Crystal	Theory	Remark	Young's modulus [GPa]
a-Sb–Te–Se (15 at.% Sb, 76 at.% Te and 9 at.% Se)	ML-r²SCAN+rVV10	a learned potential made the glass	19.9
amorphous Si57La32Y11 oxynitride with 37% N	ML-r²SCAN+rVV10	a learned potential made the glass	103